Q: What does ML-r²SCAN give for tetragonal Zn2CuAgAu4 (space group I4/mmm, no. 139)?
A: The elastic shear modulus is 24.3 GPa.

Task: estimate the ML-PBEsol result for hexagonal Ti3LiB2 (space group P6_3/mmc, no. 194).
Answer: elastic shear modulus 57 GPa

Q: What does ML-r2SCAN+rVV10 give for KDyTe2 (space group R-3m)?
A: The elastic shear modulus is 20.7 GPa.

Task: estimate the ML-r²SCAN result for rhombohedral Li2SiMoO6 (space group R3, no. 146).
Answer: elastic shear modulus 67 GPa

Task: estimate the ML-r²SCAN result for LuSc3Se4 (space group Pm-3m).
Answer: elastic shear modulus 43.3 GPa

Q: What does ML-PBEsol give for hexagonal Zr3Be2C2 (space group P6_3/mmc, no. 194)?
A: The elastic shear modulus is 123 GPa.

Task: estimate the ML-r²SCAN result for monoclinic Y2Sc2Cd2SnSb (space group P2_1/m, no. 11).
Answer: elastic shear modulus 37.0 GPa

Task: estimate the ML-r2SCAN+rVV10 result for monoclinic CuIn5Se8 (space group C2, no. 5).
Answer: elastic shear modulus 18.2 GPa

Task: estimate the ML-r2SCAN+rVV10 result for Cs6SeCl4 (space group P4/mnc).
Answer: elastic shear modulus 6.7 GPa

Q: What does ML-r²SCAN give for monoclinic ReOsPt2Sn2 (space group P2/m, no. 10)?
A: The elastic shear modulus is 65 GPa.

Q: What does ML-r²SCAN give for monoclinic ScMoN2 (space group C2/m, no. 12)?
A: The elastic shear modulus is 176 GPa.

Q: What does ML-r²SCAN give for RhTc2As (space group Fm-3m)?
A: The elastic shear modulus is 77 GPa.

Q: What does ML-r²SCAN give for Zr10Zn5Co6Cu3 (space group R-3m)?
A: The elastic shear modulus is 50 GPa.

Q: What does ML-PBEsol give for orthorhombic HfSnO4 (space group Cmmm, no. 65)?
A: The elastic shear modulus is 96 GPa.

Task: estimate the ML-r²SCAN result for orthorhombic Pd5WN4F2 (space group Amm2, no. 38).
Answer: elastic shear modulus 29.4 GPa

Q: What does ML-r²SCAN give for trigonal CdGaAsSe (space group P3m1, no. 156)?
A: The elastic shear modulus is 27.0 GPa.

Task: estimate the ML-r2SCAN+rVV10 result for triclinic Bi4As2Se14S7 (space group P-1, no. 2).
Answer: elastic shear modulus 10.2 GPa

Task: estimate the ML-r²SCAN result for orthorhombic Ti3Ni4As4 (space group Immm, no. 71).
Answer: elastic shear modulus 65 GPa

Task: estimate the ML-r2SCAN+rVV10 result for triclinic Mg6Zn4Cd2Te3Se9 (space group P-1, no. 2).
Answer: elastic shear modulus 17.8 GPa

Task: estimate the ML-r2SCAN+U result for rhombohedral CdMg7Ni8O16 (space group R-3m, no. 166).
Answer: elastic shear modulus 110 GPa

Task: estimate the ML-r²SCAN result for trigonal Y5Fe2Ni (space group P3m1, no. 156).
Answer: elastic shear modulus 18.3 GPa

Task: estimate the ML-r2SCAN+rVV10 result for rhombohedral CuCoV4S8 (space group R-3m, no. 166).
Answer: elastic shear modulus 50 GPa

Q: What does ML-r²SCAN give for tetragonal Ni15GeSi4 (space group P4/mmm, no. 123)?
A: The elastic shear modulus is 115 GPa.

Q: What does ML-r²SCAN give for orthorhombic Sr4Eu4SiGe3O2 (space group Cmmm, no. 65)?
A: The elastic shear modulus is 35.2 GPa.